Approximate values: calculated results with some random noise added.

Estimated dopant energy at the interface relative to that in bulk In0.5Ga0.5As for Al in place of Ga or In at the interface of In0.5Ga0.5As on InP(001) (0.72×10¹⁴ per cm²) (approximate r²SCAN): -0.2 eV.
The predicted (0/-2) CTL above the VBM for O-site S paired with a native O interstitial in β-gallium oxide (C2/m, No. 12), using approximate PBE0, is about 4.47 eV.
Density functional theory with approximate HSE puts the pair binding energy (neutral pair from neutral constituents, energy cost of separating the pair) for N-site F paired with Ga-site Zn in wurtzite gallium nitride at 3.0 eV.
For reference, the approximate r²SCAN+rVV10 work of adhesion W_adh for rigid separation for monolayer Bi2Te3 on VS2 is 0.4 J/m^2.
Approximate r²SCAN+rVV10 with HSE06 band edges | PdS2 on SnSe2 (remark: this method failed a lab check: barrier for holes) | valence band discontinuity ΔEv (positive if higher in SnSe2) | about -0.4 eV
Estimated migration energy barrier Em parallel to the (0 0 1) plane for H_i diffusion in WSe2 (tungsten diselenide) (P63/mmc, No. 194, bulk 2H, q=+1) (approximate HSE): 1.1 eV.
The approximate r²SCAN+rVV10 with HSE06 band edges result for the conduction band discontinuity ΔEc (positive if higher in BiBrTe) of the 2D heterostructure BiBrTe/BiOBr is 0.81 eV.
System: Se_Ge or Se_Si at the Si0.75Ge0.25/Si(001) interface (impurity sheet density 1.69×10¹⁴ cm⁻²) (remark: the alloy is an ordered stand-in); functional: approximate HSE; dopant energy at the interface relative to that in bulk Si0.75Ge0.25: 0.04 eV.
Density functional theory with approximate r²SCAN puts the ΔEm for 3D migration for Li_i diffusion in Ge (germanium) (Fd-3m, No. 227, diamond-cubic, q=+1) at about 0.6 eV.
The approximate HSE metastable (+3/+2) CTL above the VBM for P on Si's site next to a vacancy of O in HfSiO4 (I41/amd) is about 3.26 eV.
The approximate r²SCAN+rVV10 with HSE06 band edges prediction for the valence band discontinuity ΔEv (positive if higher in Si3N4) of Si3N4 (11-20) [P63/m] grown on BaGeO3 (001) [P212121] is 2.63 eV.
Estimated substitutional impurity energy on the silicon site in the second atomic plane of Si0.25Ge0.75, referenced to the principal interface site for the Ge/Si0.25Ge0.75(001) heterojunction with an interfacial Ge or Si atom replaced by Tl (impurity sheet density 1.59×10¹⁴ cm⁻²) (remark: the alloy is an ordered stand-in) (approximate r²SCAN): about 0.10 eV.
The approximate r²SCAN+rVV10 data give the work of separation W_sep for Fm-3m HfN(100) on I4/mmm Dy2O2Te(103) (remark: this method failed a lab check: work of separation) as 1.16 J/m^2.
